# ML estimates for materials that may not exist (not first-principles results)

As(0001) contact to 1L-SnSe by ML-r2SCAN+rVV10 with HSE06 band edges (remark: this method failed a lab check) -> electron Schottky barrier 1.0 eV
monolayer GeSe on ZrSiSe by ML-r2SCAN+rVV10 with HSE06 band edges (remark: this method failed a lab check) -> electron Schottky barrier 1.5 eV
Zn(10-10) contact to 1L-SnS2 by ML-r2SCAN+rVV10 with HSE06 band edges (remark: this method failed a lab check) -> electron Schottky barrier 0.2 eV
monolayer α-In2Se3 (tetrahedral In down) on Ti2CCl2 by ML-r2SCAN+rVV10 with HSE06 band edges (remark: this method failed a lab check) -> electron Schottky barrier 0.7 eV